Predictions of a model fitted to DFT for materials that may not exist (not calculations)

Compound, Functional, Interface dipole [eV]
"orthorhombic perovskite BaTiO3(100) covered by tetragonal Cu2CdSiTe4(110), coincidence cell 2", ML-r2SCAN+rVV10, 0.55
tetragonal RbAlF4(001) covered by tetragonal Zr2Si(001), ML-r2SCAN+rVV10, 1.44
tetragonal CuGaS2(110) covered by orthorhombic Ru4Si3(001), ML-r2SCAN+rVV10, -0.31
orthorhombic Sb2S3(100) covered by hexagonal HfB2(10-11), ML-r2SCAN+rVV10, -0.43
trigonal SrGeTeO6(0001) covered by trigonal Mg3Sb2(0001), ML-r2SCAN+rVV10, 2.50
BiInO3(010) [Pcca] covered by tetragonal Pt3Ge(101), ML-r2SCAN+rVV10, 1.59
"rhombohedral Al2O3(01-12) covered by monoclinic ZnV2O6(201), coincidence cell 4", ML-r2SCAN+rVV10, 0.48
rhombohedral Ga2O3(0001) covered by cubic TiPtSn(110), ML-r2SCAN+rVV10, 0.41
stannite-type Cu2CdGeTe4(001) covered by tetragonal LaCuOS(001), ML-r2SCAN+rVV10, -0.04
tetragonal ZnSnP2(110) covered by orthorhombic SrCaSn(100), ML-r2SCAN+rVV10, -2.58
tetragonal Sr3Ti2O7(001) covered by Cu3Au-type HfIr3(100), ML-r2SCAN+rVV10, 3.54
P42/nmc HfO2(001) on Pm-3m KHgF3(100), ML-r2SCAN+rVV10, 1.75
I4/mmm TiAl3(001) on I4/mmm Sr4As2O(110), ML-r2SCAN+rVV10, 2.85
cubic PbS(100) covered by trigonal Cs2PtC2(11-20), ML-r2SCAN+rVV10, -1.29
I4/mmm TiGa3(001) on Cm InGa3N4(010) [wurtzite (11-20)], ML-r2SCAN+rVV10, 0.15
"tetragonal ZnF2(100) covered by hexagonal La(0001), coincidence cell 2", ML-r2SCAN+rVV10, -1.50
tetragonal GeO2(100) covered by cubic CoSi2(111), ML-r2SCAN+rVV10, -0.62
"Fm-3m K2S(111) on Fdd2 Sr3P4(100), fit 3", ML-r2SCAN+rVV10, -2.03
orthorhombic CsPbBr3(010) covered by delafossite PtCoO2(01-12), ML-r2SCAN+rVV10, -0.23
"cubic Ge(100) covered by orthorhombic CaNb2O4(010), coincidence cell 2", ML-r2SCAN+rVV10, -2.43
trirutile-type Bi2MgO6(110) covered by tetragonal Cu2HgSiTe4(110), ML-r2SCAN+rVV10, -2.04
cubic CuBr(110) covered by bct In(101), ML-r2SCAN+rVV10, -0.90
matlockite-type BaHBr(001) covered by t-HfO2(001), ML-r2SCAN+rVV10, 0.12
P42/nmc ZrO2(001) on R3m InGaZnO4(11-20), ML-r2SCAN+rVV10, 0.84
trigonal HfSe2(0001) covered by monoclinic Nb2Se(001), ML-r2SCAN+rVV10, -1.39
trigonal Ge2As2Te5(0001) covered by hexagonal VB2(10-11), ML-r2SCAN+rVV10, 0.41
trirutile MgSb2O6(001) covered by trigonal MgBr2(0001), ML-r2SCAN+rVV10, -0.60
matlockite-type BaHBr(001) covered by cubic LiCl(100), ML-r2SCAN+rVV10, -0.34
monoclinic La2SiO5(010) covered by cubic Rb2Se(111), ML-r2SCAN+rVV10, -1.35
Cmcm ZrSi2(001) on P-3m1 SrMg2Bi2(10-11), ML-r2SCAN+rVV10, 0.89
α-Li3N(10-10) covered by tetragonal BaHI(001), ML-r2SCAN+rVV10, 0.35
monoclinic Lu2SiO5(11-1) covered by L12 ScRh3(100), ML-r2SCAN+rVV10, 1.39